Crystal & Symmetry & Functional & Estimated bandgap [eV] \\
\hline
VTaLi2Ag2Cs2Te8 & P2_1 & ML-r2SCAN+rVV10 & 0.71 \\
LaNa2K2Cs3S5 & P-1 & ML-r2SCAN+rVV10 & 2.90 \\